1. rhombohedral Ba₃YScSe₆ (No. 167), (123̄2) surface plane, from the bulk band edges: ML-r2SCAN+rVV10 ionization potential (IP) 4.8 eV
2. tetragonal ScPdAs₂ (No. 129), (102) surface plane: ML-r2SCAN DFT-r2SCAN adsorption energy of atomic chlorine -1.8 eV
3. tetragonal Bi₂O₂Te(112) contacted by bcc W(100): ML-r2SCAN+rVV10 with HSE06 band edges (remark: this method failed a lab check) Ec − EF at the interface -0.5 eV
4. triclinic Sb₁₄Pd₄₁Au₂S₃ (No. 2): ML-r2SCAN bulk resistivity at room temperature 69 uOhm cm
5. B-terminated CuAl2-type W₂B(001)/Mo(110) interface: ML-r2SCAN+rVV10 (remark: this method failed a lab check) interfacial cleavage energy 5.4 J/m2
6. Fe(110) on YF3(010) (β-YF3 structure): ML-r2SCAN+rVV10 with HSE06 band edges Ec − EF at the interface 3.6 eV
7. BaO-terminated cubic perovskite-type BaSnO₃(001)/CoAl(110) interface: ML-r2SCAN+rVV10 with HSE06 band edges Ec − EF at the interface -0.4 eV
8. orthorhombic MgAu₂ (No. 63): ML-r2SCAN plasma frequency 7.2 eV
9. LaGeAsO6 (P-6c2): ML-r2SCAN (remark: without LO-TO splitting) highest optical phonon frequency at Γ 751 1/cm
10. Ti3Co4Cu (R-3m): ML-r2SCAN incompressibility 166 GPa
11. hexagonal SnWS₂ (No. 194): ML-r2SCAN+rVV10 elastic shear modulus 36 GPa
12. monoclinic SiIrSe (No. 14), temperature: 300: ML-r2SCAN+rVV10 lattice contribution to the thermal conductivity at 300 K (directional average, single isotope per element, r2SCAN + BTE) 30 W/mK